Within ML-r²SCAN, largely disordered VPt on a-HfSiO₄, interfacial oxygen 7 nm⁻² (remark: a learned potential made the glass; this method failed a lab check) is found to have an effective gate work function φm,eff of 5.39 eV.
Within ML-r²SCAN, PtRh on a-ZrO₂ (remark: a learned potential made the glass; this method failed a lab check) is found to have an effective gate work function φm,eff of 4.97 eV.
Within ML-r²SCAN, WNi on a-HfO₂ (remark: a learned potential made the glass; this method failed a lab check) is found to have an effective gate work function φm,eff of 4.13 eV.
Within ML-r²SCAN, CoHf on a-HfO₂, interfacial oxygen 4.5 nm⁻² (remark: a learned potential made the glass; this method failed a lab check) is found to have an effective gate work function φm,eff of 3.75 eV.
crystalline Tl on a-HfO₂, interfacial oxygen 7 nm⁻² was studied in ML-r²SCAN (remark: a learned potential made the glass; this method failed a lab check), where its effective gate work function φm,eff equals 5.27 eV.
LuCo on a-HfSiO₄ was studied in ML-r²SCAN (remark: a learned potential made the glass; this method failed a lab check), where its effective gate work function φm,eff equals 3.76 eV.
Within ML-r²SCAN, crystalline NbZrN₂ on a-Al₂O₃ (remark: a learned potential made the glass; this method failed a lab check) is found to have an effective gate work function φm,eff of 4.08 eV.
Within ML-r²SCAN, Pt3Ru on amorphous Al2O3 (remark: a learned potential made the glass; this method failed a lab check) is found to have an effective gate work function φm,eff of 5.22 eV.
Tc₃Ir on a-SiO₂ was studied in ML-r²SCAN (remark: a learned potential made the glass; this method failed a lab check), where its effective gate work function φm,eff equals 4.33 eV.
RuTl on a-Al₂O₃ was studied in ML-r²SCAN (remark: a learned potential made the glass; this method failed a lab check), where its effective gate work function φm,eff equals 3.93 eV.
crystalline WZrC₂ on a-HfO₂ was studied in ML-r²SCAN (remark: a learned potential made the glass; this method failed a lab check), where its effective gate work function φm,eff equals 4.00 eV.
crystalline Ti₃TaC₄ on a-HfO₂ was studied in ML-r²SCAN (remark: a learned potential made the glass; this method failed a lab check), where its effective gate work function φm,eff equals 4.39 eV.
Ni3Be on amorphous Al2O3 was studied in ML-r²SCAN (remark: a learned potential made the glass; this method failed a lab check), where its effective gate work function φm,eff equals 4.46 eV.
Within ML-r²SCAN, Ga₃Hf on a-Al₂O₃ (remark: a learned potential made the glass; this method failed a lab check) is found to have an effective gate work function φm,eff of 4.02 eV.
Within ML-r²SCAN, CuAu on a-ZrO₂ (remark: a learned potential made the glass; this method failed a lab check) is found to have an effective gate work function φm,eff of 4.46 eV.
Within ML-r²SCAN, Pt₃Ag on a-ZrO₂ (remark: a learned potential made the glass; this method failed a lab check) is found to have an effective gate work function φm,eff of 4.76 eV.